Surrogate-model predictions

Within ML-r²SCAN+rVV10, a Nb5Ge3(211)/TbZn(100) junction is found to have a work of separation of 3.21 J/m².
a gold(111)/lanthanum borate (011) junction was studied in ML-r²SCAN+rVV10 (remark: this method failed a lab check: work of separation), where its work of separation equals 0.61 J/m².
a manganese antimonide (10-10)/copper monotelluride (001) junction was studied in ML-r²SCAN+rVV10, where its work of separation equals 0.35 J/m².
the lead(111)/molybdenum monocarbide (10−11) (tungsten carbide type) interface was studied in ML-r²SCAN+rVV10 (remark: this method has passed no lab check, and failed one on pairs that react), where its work of separation equals 1.84 J/m².
Within ML-r²SCAN+rVV10, R-3 ScCl3(0001) on P63mc GaN(0001)B is found to have a work of separation of 0.33 J/m².
Within ML-r²SCAN+rVV10, a calcium oxide (100)/silicon disulfide (010) junction is found to have a work of separation of 0.22 J/m².
an yttrium phosphide (100)/HfW2(100) junction was studied in ML-r²SCAN+rVV10, where its work of separation equals 2.55 J/m².
Within ML-r²SCAN+rVV10, Fd-3m TiW(100) [bcc (100)] on Fd-3m Si(100) (remark: this method failed a lab check: work of separation) is found to have a work of separation of 3.8 J/m².
Within ML-r²SCAN+rVV10, a body-centered cubic tungsten(110)/zirconium dodecaboride (110) junction is found to have a work of separation of 5.52 J/m².
a niobium phosphide (101)/nickel nitride (11-21) junction was studied in ML-r²SCAN+rVV10, where its work of separation equals 3.73 J/m².
Within ML-r²SCAN+rVV10, P6/mmm HfB2(10-11) on P4/mmm NbRu(101) is found to have a work of separation of 5.22 J/m².
Within ML-r²SCAN+rVV10, a LuRh2(110)/Rb2PtC2(10-10) junction (remark: this method failed a lab check: work of separation) is found to have a work of separation of 0.76 J/m².
Within ML-r²SCAN+rVV10, a selenium(10-10)/indium germanate (010) junction is found to have a work of separation of 0.58 J/m².
Within ML-r²SCAN+rVV10, a Ta2Se(001)/nickel monosilicide (001) junction is found to have a work of separation of 0.93 J/m².
a barium sulfide (100)/lithium bromide (100) junction was studied in ML-r²SCAN+rVV10, where its work of separation equals 0.33 J/m².
Within ML-r²SCAN+rVV10, a PdCu3(110)/tungsten trioxide (001) junction (remark: this method failed a lab check: work of separation) is found to have a work of separation of 1.1 J/m².
Pm-3m TiIr3(111) on I-42d CuBSe2(103) was studied in ML-r²SCAN+rVV10 (remark: this method failed a lab check: work of separation), where its work of separation equals 1.85 J/m².
Within ML-r²SCAN+rVV10, a NdPt2(100)/LaZn5(10-10) junction is found to have a work of separation of 3.14 J/m².
Within ML-r²SCAN+rVV10, a LaZn(110)/Nb3Pt(110) junction is found to have a work of separation of 3.42 J/m².
a V3B2(100)/body-centered cubic tungsten(110) junction was studied in ML-r²SCAN+rVV10, where its work of separation equals 5.87 J/m².
a silver zinc tin sulfide (001)/bismuth oxide (10-1) junction was studied in ML-r²SCAN+rVV10, where its work of separation equals 0.62 J/m².
a trinickel silicide (110)/gallium arsenide (110) junction was studied in ML-r²SCAN+rVV10 (remark: this method failed a lab check: work of separation), where its work of separation equals 2.71 J/m².
Within ML-r²SCAN+rVV10, the osmium(0001)/Y-ended yttrium diboride (0001) (aluminium diboride type) interface (remark: this method has passed no lab check, and failed one on pairs that react) is found to have a work of separation of 3.94 J/m².
a barium tungstate (001)/ilmenite-type calcium stannate (10-14) junction was studied in ML-r²SCAN+rVV10, where its work of separation equals 1.1 J/m².
a bismuth oxychloride (001)/zinc gallate (110) junction was studied in ML-r²SCAN+rVV10, where its work of separation equals 0.33 J/m².
a Hf5Al3N(10-11)/beryllium(0001) junction was studied in ML-r²SCAN+rVV10, where its work of separation equals 2.86 J/m².
Within ML-r²SCAN+rVV10, a bismuth(0001)/NdHg(100) junction is found to have a work of separation of 1.7 J/m².
a holmium monotelluride (100)/orthorhombic strontium zirconate (101) junction was studied in ML-r²SCAN+rVV10 (remark: this method failed a lab check: work of separation), where its work of separation equals 1.4 J/m².
Within ML-r²SCAN+rVV10, a Zr5Te4(110)/indium(I) iodide (001) junction (remark: this method failed a lab check: work of separation) is found to have a work of separation of 0.5 J/m².
a rhodium silicide (100)/palladium(110) junction was studied in ML-r²SCAN+rVV10, where its work of separation equals 3.61 J/m².
a Co2MnSi(110)/osmium(10-10) junction was studied in ML-r²SCAN+rVV10, where its work of separation equals 4.85 J/m².
I-42d AgInS2(101) on I4/mmm KrF2(112) was studied in ML-r²SCAN+rVV10, where its work of separation equals 1.1 J/m².